A fitted model's guesses for possibly hypothetical materials (not first-principles results):

Formula & Functional & Remark & Threshold voltage shift [V] \\
\hline
amorphous SiO$_{2}$/HfO$_{2}$ gate stack with 75% Na–25% Pr oxide dipole layer & ML-r²SCAN & a learned potential made the glass; this method failed a lab check; the HfO2 is largely crystalline & -1.386 \\
amorphous SiO$_{2}$/HfO$_{2}$ gate stack with 75% Pr–25% W oxide dipole layer & ML-r²SCAN & a learned potential made the glass; this method failed a lab check; the HfO2 is largely crystalline & -0.459 \\
amorphous SiO$_{2}$/HfO$_{2}$ gate stack with 75% Lu–25% Ac oxide dipole layer & ML-r²SCAN & a learned potential made the glass; this method failed a lab check; the HfO2 is largely crystalline & -0.334 \\
amorphous SiO$_{2}$/HfO$_{2}$ gate stack with 75% Pa–25% Rb oxide dipole layer & ML-r²SCAN & a learned potential made the glass; this method failed a lab check; the HfO2 is largely crystalline & -0.600 \\
amorphous SiO2/HfO2 with an oxide layer of 75% La and 25% Tl & ML-r²SCAN & a learned potential made the glass; this method failed a lab check; the HfO2 is largely crystalline & -0.785 \\
amorphous SiO$_{2}$/HfO$_{2}$ gate stack with 50% Hg–50% Th oxide dipole layer & ML-r²SCAN & a learned potential made the glass; this method failed a lab check; the HfO2 is largely crystalline & -0.637 \\
amorphous SiO$_{2}$/HfO$_{2}$ gate stack with 50% Be–50% Ta oxide dipole layer & ML-r²SCAN & a learned potential made the glass; this method failed a lab check; the HfO2 is largely crystalline & 0.017 \\
amorphous SiO$_{2}$/HfO$_{2}$ gate stack with 75% Tl–25% Ga oxide dipole layer & ML-r²SCAN & a learned potential made the glass; this method failed a lab check; the HfO2 is largely crystalline & -1.036 \\
amorphous SiO$_{2}$/HfO$_{2}$ gate stack with 75% Gd–25% V oxide dipole layer & ML-r²SCAN & a learned potential made the glass; this method failed a lab check; the HfO2 is largely crystalline & -0.342 \\
amorphous SiO2/HfO2 with an oxide layer of Sc & ML-r²SCAN & a learned potential made the glass; this method failed a lab check; the HfO2 is largely crystalline & -0.118 \\
amorphous SiO2/HfO2 with an oxide layer of B & ML-r²SCAN & a learned potential made the glass; this method failed a lab check; the HfO2 is largely crystalline & -0.140 \\
amorphous SiO$_{2}$/HfO$_{2}$ gate stack with 75% Yb–25% Nd oxide dipole layer & ML-r²SCAN & a learned potential made the glass; this method failed a lab check; the HfO2 is largely crystalline & -0.349 \\
amorphous SiO$_{2}$/HfO$_{2}$ gate stack with 50% Ag–50% Ge oxide dipole layer & ML-r²SCAN & a learned potential made the glass; this method failed a lab check; the HfO2 is largely crystalline & -0.710 \\
amorphous SiO$_{2}$/HfO$_{2}$ gate stack with 75% Dy–25% W oxide dipole layer & ML-r²SCAN & a learned potential made the glass; this method failed a lab check; the HfO2 is largely crystalline & -0.265 \\
amorphous SiO2/HfO2 with an oxide layer of 50% Mg and 50% Sr & ML-r²SCAN & a learned potential made the glass; this method failed a lab check; the HfO2 is largely crystalline & -0.820 \\
amorphous SiO$_{2}$/HfO$_{2}$ gate stack with 75% Ba–25% Ag oxide dipole layer & ML-r²SCAN & a learned potential made the glass; this method failed a lab check; the HfO2 is largely crystalline & -1.344 \\